Approximate values from a learned model for known or invented materials

| crystal | symmetry | theory | reflectivity for light of wavelength 550 nm [%] |
|---|---|---|---|
| triclinic Sc2InB3Pt20 | #2 | ML-r²SCAN | 58.1 |
| orthorhombic WAl | #26 | ML-r²SCAN | 50.0 |
| trigonal TaMoBe4 | #164 | ML-r²SCAN | 53.8 |
| Ti6Ga2C | Fm-3m | ML-r²SCAN | 51.1 |
| tetragonal USbP | #129 | ML-r²SCAN | 49.5 |
| triclinic Dy9Fe2Co6Ni4 | #2 | ML-r²SCAN | 55.6 |
| orthorhombic Ba8RhPt2 | #71 | ML-r²SCAN | 42.4 |
| Y2PdIn3 | Pmm2 | ML-r²SCAN | 50.7 |